# Predictions of a model fitted to DFT for possibly hypothetical materials

With ML-r²SCAN+rVV10, we obtain for a V3B4(112) (Immm)/Sr4As2O(001) (I4/mmm) junction, coincidence cell 2 (remark: this method failed a lab check) a work of separation (WoS) of 1.26 J/m^2.
Calculations on a neutral nitrogen-site vacancy (VN) in Hf2KN3 in P-3m1, No. 164 (N-rich conditions) with ML-r2SCAN meta-GGA yield a defect formation energy of 4.23 eV.
With ML-r2SCAN meta-GGA, we obtain for O15Pd7Sr in P-1, No. 2 a r2SCAN electronic dielectric constant of 10.7.
With ML-r²SCAN+rVV10 with HSE06 band edges, we obtain for monolayer InSe/Hf(0001) (remark: this method failed a lab check) an n-type barrier height of 0.98 eV.
With ML-r²SCAN+rVV10, we obtain for non-crystalline zirconium aluminum tantalum oxide (Zr0.41Al0.37Ta0.22O1.925) (remark: a learned potential made the glass) a gravimetric density of 5.52 g/cm^3.
Calculations on C6Ba8Br2O2S in P-1 with ML-r²SCAN+rVV10 yield a hole effective mass mh* of 3.01 m₀.
Calculations on a neutral gold-site vacancy (VAu) in Au2Ba8NPd in Cmmm, No. 65 (Au-rich conditions) with ML-r2SCAN meta-GGA yield a defect formation energy of 1.45 eV.
With ML-HSE06 hybrid DFT, we obtain for the (012) surface plane of LiNbRb2S4 in P-1, No. 2 (from the bulk band edges) an ionization potential of 5.62 eV.
With ML-PBE0, we obtain for HgOs8Sn7F48 in Fm-3m an estimated VBM–CBM gap of 2.65 eV.
Calculations on the junction between SrSn0.25Hf0.75O3 and SrHfO3, (001) orientation, at the in-plane lattice constant of GdScO3 with an ML model of a dielectric-dependent hybrid with spin–orbit coupling (remark: this method failed a lab check) yield a ΔEv (SrHf0.75Sn0.25O3 relative to SrHfO3) of -0.08 eV.
With ML-r²SCAN+rVV10, we obtain for LuPdGa in Pnma a heat of formation of -0.95 eV per atom.
With ML-r²SCAN+rVV10, we obtain for Bi(0001)/KMgF3(110) (cubic perovskite type) (remark: this method failed a lab check) an interfacial cleavage energy of 0.23 J/m^2.
With ML-GW (G0W0 from HSE06), we obtain for Au7Br7ClI in P4/nmm, No. 129 an estimated VBM–CBM gap of 2.33 eV.
Calculations on AgK2RbS4TeW in P21/m, No. 11 with ML-DFT (PBEsol) yield an estimated VBM–CBM gap of 0.61 eV.
With ML-r2SCAN meta-GGA, we obtain for Cs3N6RbRe2 in Cmc21, No. 36 a r2SCAN electronic dielectric constant of 4.22.
With ML-r²SCAN+rVV10 with HSE06 band edges, we obtain for monolayer SnS/Rh(100) (remark: this method failed a lab check) an n-type barrier height of 0.62 eV.
Calculations on MgFe4V2O12 in Cm with ML-r²SCAN+U yield a heat of formation of -2.03 eV per atom.
Calculations on In2Ir3Sr5 in I213, No. 199 with ML-r2SCAN meta-GGA yield a heat of formation of -0.38 eV per atom.
With ML-r²SCAN+rVV10, we obtain for C8H8O6Zn in C2/c, No. 15 a hole effective mass mh* of 5.7 m₀.
With ML-r2SCAN meta-GGA, we obtain for Cu6MnPd2 in C2/m, No. 12 a plasma frequency ωp of 5.00 eV.
With ML-r2SCAN meta-GGA, we obtain for a neutral carbon-site vacancy (VC) in titanium carbide in Fm-3m, No. 225 (C-rich conditions) a defect formation energy of 0.82 eV.
Calculations on Ba2Bi2FeO6 in C2/m, No. 12 (temperature: 300 K) with ML-r²SCAN+U yield a monoisotopic lattice thermal conductivity of 1.59 W/m-K.
Calculations on amorphous B73Bi17Al10 oxide with ML-r²SCAN+rVV10 (remark: a learned potential made the glass) yield a formation energy relative to the pure elements of -2.36 eV per atom.
With ML-r2SCAN meta-GGA, we obtain for Co3PtTi8 in P4/mmm, No. 123 a G of 79 GPa.